Surrogate-model predictions for materials that may not exist.

* (010) Ac2Ir3 surface in Cmcm: ML-r²SCAN N adsorption energy (r2SCAN) -0.68 eV
* (001) KCu2P2 surface in I4/mmm: ML-RPBE DFT-RPBE adsorption energy E_ads of N 0.99 eV
* (112) Sc5RuIn4 surface in P4/mmm: an ML model of the study of adsorption in HSE06 (starting from r2SCAN's structures) adsorption energy E_ads of H at the HSE06 level -1.15 eV
* (101) As5Se surface in Imm2: an ML model of the study of adsorption in HSE06 (starting from r2SCAN's structures) adsorption energy E_ads of F at the HSE06 level 0.13 eV
* ZrHf5O6 in C2/m, (10-1) surface: an ML model of the study of adsorption in HSE06+D4 (starting from r2SCAN's structures) CO adsorption energy (HSE06+D4) -3.07 eV
* Co2O3As in P21/m, (100) surface: ML-RPBE DFT-RPBE adsorption energy E_ads of C 4.27 eV
* K2U3Te4O18 in P-1, (100) surface: an ML model of the study of adsorption in HSE06+D4 (starting from r2SCAN's structures) HSE06+D4 adsorption energy of hydrogen -0.47 eV
* (110) Y6Zr8Sc15In4Re surface in P4/mmm: ML-r²SCAN S adsorption energy (r2SCAN) -3.88 eV